Machine-learning estimates, not calculations

crystal, method, remark, work of separation W_sep [J m-2]
film of tetragonal YB4(001) on C49 ZrSi2(001), estimated r2SCAN+rVV10, -, 2.24
film of body-centered cubic Nb(110) on tetragonal MgF2(100), estimated r2SCAN+rVV10, this method failed a lab check: work of separation, 0.59
film of tetragonal PrOBr(001) on rhombohedral RbDyO2(0001), estimated r2SCAN+rVV10, -, 0.19
TaN-ended tungsten carbide-structured TaN(10−11)–RuAl(110) interface, estimated r2SCAN+rVV10, "this method has passed no lab check, and failed one on pairs that react", 3.82